Surrogate-model predictions

## cubic Sc2O3 (Ia-3), Hf on Sc's site next to Sb on Sc's site
ML-HSE06 results
Eb (Fermi level in the middle of the gap, positive means attraction): -0.39 eV

## 4H-SiC, substitutional B impurity at the C site neighboring a substitutional Te impurity at the Si site
ML-estimated HSE06 results
Eb ((B_{C}-Te_{Si})^- formed from B_{C}^- + Te_{Si}^0, positive means attraction): 0.81 eV

## wurtzite GaN, missing Ga atom neighboring a missing Ga atom
estimated HSE06 results
Eb ((V_{Ga}-V_{Ga})^2+ formed from V_{Ga}^+ + V_{Ga}^+, positive means attraction): 0.63 eV

## C (Fd-3m), substitutional B impurity neighboring N in an interstitial position
ML-HSE06 results
Eb ((B_{C}-N_{i})^- formed from B_{C}^- + N_{i}^0, positive means attraction): 0.28 eV

## ZrHfO4 (Pc), substitutional Al impurity at the Zr site neighboring a substitutional P impurity at the Hf site, chemically ordered alloy
ML-predicted HSE06 results
Eb ((Al_{Zr}-P_{Hf})^0 formed from Al_{Zr}^- + P_{Hf}^+, positive means attraction): 0.63 eV

## ZnGaInO4 (P2/m), substitutional Re impurity at the In site neighboring a substitutional Si impurity at the Ga site, chemically ordered alloy
ML-HSE06 results
Eb ((Re_{In}-Si_{Ga})^3+ formed from Re_{In}^2+ + Si_{Ga}^+, positive means attraction): -0.52 eV

## rutile (TiO2), substitutional Sr impurity at the Ti site neighboring vanadium in an interstitial position
estimated HSE06 results
Eb ((Sr_{Ti}-vanadium_{i})^- formed from Sr_{Ti}^2- + vanadium_{i}^+, positive means attraction): 0.33 eV

## low quartz (SiO2), substitutional N impurity at the O site neighboring a substitutional Sr impurity at the Si site
estimated HSE06 results
Eb ((N_{O}-Sr_{Si})^0 formed from N_{O}^0 + Sr_{Si}^0, positive means attraction): 2.66 eV

## baddeleyite (ZrO2), substitutional S impurity at the O site neighboring Na in an interstitial position
ML-predicted HSE06 results
Eb ((S_{O}-Na_{i})^- formed from S_{O}^0 + Na_{i}^-, positive means attraction): 0.41 eV

## monoclinic HfO2 (P21/c), P on O's site next to a vacancy of O
ML-predicted HSE06 results
Eb ((P_{O}-V_{O})^7+ formed from P_{O}^5+ + V_{O}^2+, positive means attraction): -1.29 eV

## beta-Si3N4 (P63/m), interstitial Fe next to interstitial O
ML-estimated HSE06 results
Eb ((Fe_{i}-O_{i})^+ formed from Fe_{i}^+ + O_{i}^0, positive means attraction): 1.26 eV

## bixbyite In2O3 (Ia-3), Al on In's site next to interstitial Fe
estimated HSE06 results
Eb (Fermi level in the middle of the gap, positive means attraction): 0.55 eV

## 2H-WS2 (P63/mmc), Cu on W's site next to Zr on W's site
ML-HSE06 results
Eb ((Cu_{W}-Zr_{W})^0 formed from Cu_{W}^0 + Zr_{W}^0, positive means attraction): 0.53 eV

## wurtzite AlN (P63mc), La on Al's site next to Ti on Al's site
estimated HSE06 results
Eb (Fermi level in the middle of the gap, positive means attraction): 0.26 eV

## MgO (Fm-3m), substitutional Al impurity at the Mg site neighboring a substitutional C impurity at the O site
estimated HSE06 results
Eb (neutral defects, positive means attraction): 4.14 eV

## antiferrodistortive TiSrO3, substitutional Mn impurity at the Sr site neighboring vanadium in an interstitial position
ML-HSE06 results
Eb ((Mn_{Sr}-vanadium_{i})^- formed from Mn_{Sr}^- + vanadium_{i}^0, positive means attraction): 1.06 eV

## zinc-blende ZnS (F-43m), substitutional N impurity at the S site neighboring Co in an interstitial position
ML-HSE06 results
Eb ((N_{S}-Co_{i})^0 formed from N_{S}^- + Co_{i}^+, positive means attraction): 0.94 eV

## theta-Al2O3, substitutional Sn impurity at the Al site neighboring C in an interstitial position
ML-predicted HSE06 results
Eb ((Sn_{Al}-C_{i})^0 formed from Sn_{Al}^+ + C_{i}^-, positive means attraction): 1.29 eV

## wurtzite BeO (P63mc), substitutional S impurity at the O site neighboring a substitutional Ti impurity at the Be site
ML-HSE06 results
Eb (neutral defects, positive means attraction): 0.74 eV

## rutile GeO2 (P42/mnm), Lu on Ge's site next to interstitial Na
surrogate HSE06 results
Eb (neutral defects, positive means attraction): 3.72 eV

## zircon-type HfSiO4, substitutional Ag impurity at the Si site neighboring a substitutional Mg impurity at the Hf site
ML-HSE06 results
Eb ((Ag_{Si}-Mg_{Hf})^4- formed from Ag_{Si}^2- + Mg_{Hf}^2-, positive means attraction): -0.78 eV

## ZrSiO4 (I41/amd), Ag on Zr's site next to Ag on Zr's site
surrogate HSE06 results
Eb (neutral defects, positive means attraction): 0.64 eV

## zinc-blende CdTe, substitutional Be impurity at the Cd site neighboring a substitutional Zn impurity at the Cd site
estimated HSE06 results
Eb ((Be_{Cd}-Zn_{Cd})^0 formed from Be_{Cd}^0 + Zn_{Cd}^0, positive means attraction): 0.04 eV

## cuprite Cu2O, substitutional F impurity at the O site neighboring Fe in an interstitial position
ML-estimated HSE06 results
Eb (neutral defects, positive means attraction): 1.64 eV

## h-BN (P63/mmc), F on N's site next to S on N's site
estimated HSE06 results
Eb ((F_{N}-S_{N})^3+ formed from F_{N}^2+ + S_{N}^+, positive means attraction): -1.71 eV

## cubic Y2O3 (Ia-3), substitutional Mg impurity at the Y site neighboring a substitutional Sc impurity at the Y site
ML-HSE06 results
Eb ((Mg_{Y}-Sc_{Y})^- formed from Mg_{Y}^- + Sc_{Y}^0, positive means attraction): 0.08 eV

## zinc-blende ZnTe, substitutional Ag impurity at the Zn site neighboring a substitutional Ta impurity at the Zn site
estimated HSE06 results
Eb ((Ag_{Zn}-Ta_{Zn})^2- formed from Ag_{Zn}^- + Ta_{Zn}^-, positive means attraction): -0.24 eV

## zinc-blende SiGe (F-43m), substitutional Bi impurity at the Si site neighboring Cu in an interstitial position, chemically ordered alloy
ML-predicted HSE06 results
Eb (neutral defects, positive means attraction): 0.76 eV

## rhombohedral LaAlO3 (R-3c), I on O's site next to Sn on Al's site
ML-HSE06 results
Eb ((I_{O}-Sn_{Al})^2+ formed from I_{O}^+ + Sn_{Al}^+, positive means attraction): -0.17 eV

## monoclinic Ga2O3, substitutional Nb impurity at the Ga site neighboring an O interstitial
ML-estimated HSE06 results
Eb ((Nb_{Ga}-O_{i})^- formed from Nb_{Ga}^+ + O_{i}^2-, positive means attraction): 1.78 eV

## ceria (CeO2) (Fm-3m), Ta on Ce's site next to interstitial Cl
ML-HSE06 results
Eb ((Ta_{Ce}-Cl_{i})^4+ formed from Ta_{Ce}^+ + Cl_{i}^3+, positive means attraction): 0.44 eV

## zinc-blende GaAs (F-43m), substitutional Al impurity at the Ga site neighboring a substitutional O impurity at the As site
ML-HSE06 results
Eb ((Al_{Ga}-O_{As})^+ formed from Al_{Ga}^0 + O_{As}^+, positive means attraction): 0.4 eV